Estimated by a model fitted to DFT

| Formula | Symmetry | Case | Method | Remark | Result |
|---|---|---|---|---|---|
| α-Al2O3 | - | Nb on Al's site next to Zr on Al's site | estimated HSE06 | - | binding energy (positive if they attract) (Fermi level at the valence band's top) -0.71 eV |
| wurtzite GaN | - | 1NN complex of the Sc-on-Ga substitution with the Ni_i defect | ML-predicted HSE06 | shallow levels aren't counted | ε(+2/+1) − E_V 0.84 eV |
| monoclinic ZrO2 | P21/c | Fe substituting for Zr paired with an extra, interstitial Li atom | ML-estimated HSE06 | - | reaction energy gain for Fe_Zr(+1) + Li_i(+1) + h⁺ → Fe_Zr–Li_i(+3) 0 eV |
| InGaZnO4 | P2/m | vacancy left by a missing In atom with Si on the Ga sublattice as its nearest neighbour, an ordered alloy | ML-HSE06 | - | energy released by the reaction Si_Ga(+1) + v_In(-3) → Si_Ga–v_In(-2) 1.06 eV |
| diamond cubic Si | Fd-3m | single C interstitial next to Ni at an interstitial site | ML-predicted HSE06 | shallow levels aren't counted | ε(0/-1) above the valence band maximum 0.98 eV |
| HfO2 | P21/c | migration of interstitial Te, monoclinic, charge +4 | ML-r2SCAN | - | diffusion barrier 2.8 eV |